| Formula | Space group | System | Method | Remark | Result |
|---|---|---|---|---|---|
| PrCd(100)/ScN(100) stack | - | - | ML-r2SCAN+rVV10 with HSE06 band edges | this method failed a lab check; 4f levels left out | n-type Schottky barrier height -0.06 eV |
| Fe2Y2Si2C | C2/m | - | ML-r2SCAN meta-GGA | - | unscreened plasma frequency 1.76 eV |
| a-AlScOxNy (Al:Sc = 75:25, O:N = 83:17) | - | - | ML-r2SCAN+rVV10 | a learned potential made the glass | density 3.28 g/cm3 |
| Zr3Ni on an a-Al2O3 substrate | - | - | ML-r2SCAN meta-GGA | a learned potential made the glass | unrelaxed Wad 3.48 J m-2 |
| a-B0.6Al0.18Si0.17P0.05O1.635 | - | - | ML-r2SCAN+rVV10 | a learned potential made the glass | formation energy per atom -2.70 eV atom⁻¹ |
| SnRb2Te4 | Pnma | temperature: 300 | ML-r2SCAN+rVV10 | - | r2SCAN-BTE orientationally averaged lattice thermal conductivity at 300 K in the isotopically pure limit 0.37 W/m·K |
| SnCa2Se4 | Cmmm | T/K = 300 | ML-r2SCAN+rVV10 | - | κL (isotopically pure) 4.5 W/m·K |
| Li3TiN2 | Ia-3 | - | ML-r2SCAN meta-GGA | - | plasma energy ħω_p (r2SCAN) 2.06 eV |